Machine-learning estimates, not calculations

estimated r²SCAN+rVV10 run on cesium chloride (100) (Pm-3m)/magnesium oxide (100) (Fm-3m) junction finished: ideal work of separation = 0.33 J/m2
estimated r²SCAN+rVV10 run on Pm-3m LuMg(110) on P42/mnm FeGa3(001) (remark: this method failed a lab check: work of separation) finished: ideal work of separation = 2.76 J/m2
estimated r²SCAN+rVV10 run on Fm-3m Cu(110) on P-4m2 CdZnTe2(112) [zincblende (110)] (remark: this method failed a lab check: work of separation) finished: ideal work of separation = 1.54 J/m2
estimated r²SCAN+rVV10 run on Pm-3m LaPd3(111) on Fm-3m LiI(110) (remark: this method failed a lab check: work of separation) finished: ideal work of separation = 0.76 J/m2
estimated r²SCAN+rVV10 run on Pd3B (001) (Pnma)/Hf3Ge (100) (P4_2/n) junction finished: ideal work of separation = 4.17 J/m2
estimated r²SCAN+rVV10 run on Pm-3m NiAl(110) on C2/m Nb6C5(110) finished: ideal work of separation = 3.08 J/m2
estimated r²SCAN+rVV10 run on Ta4N5 (001) (I4/m)/niobium arsenide (001) (I4_1md) junction finished: ideal work of separation = 3.99 J/m2
estimated r²SCAN+rVV10 run on phosphorus (010) (Cmce)/tin dioxide (110) (P4_2/mnm) junction finished: ideal work of separation = 0.43 J/m2
estimated r²SCAN+rVV10 run on zirconium disilicide (010) (Cmcm)/InGaAs2 (001) (P-4m2) [zincblende (100)] junction (remark: this method failed a lab check: work of separation) finished: ideal work of separation = 2.11 J/m2
estimated r²SCAN+rVV10 run on Pnma Ca2Ge(100) on Fm-3m PbS(100) finished: ideal work of separation = 1.15 J/m2
estimated r²SCAN+rVV10 run on scandium trialuminide (100) (Pm-3m)/lanthanum monotelluride (100) (Fm-3m) junction finished: ideal work of separation = 1.26 J/m2
estimated r²SCAN+rVV10 run on titanium disilicide (021) (Cmcm)/Na2PtO2 (011) (Immm) junction (remark: this method failed a lab check: work of separation) finished: ideal work of separation = 0.67 J/m2
estimated r²SCAN+rVV10 run on strontium orthovanadate (0001) (R-3m)/GST124 (0001) (R-3m) junction finished: ideal work of separation = 0.31 J/m2
estimated r²SCAN+rVV10 run on Fm-3m Rh(100) on Pnma SrTa2O6(100) (remark: this method failed a lab check: work of separation) finished: ideal work of separation = 1.21 J/m2
estimated r²SCAN+rVV10 run on F-43m GaN(110) on C2/c Ta2O5(110) finished: ideal work of separation = 1.37 J/m2
estimated r²SCAN+rVV10 run on Sr4As2O (001) (I4/mmm)/ScAlN2 (010) (Pmc2_1) [wurtzite (10-10)] junction finished: ideal work of separation = 1.87 J/m2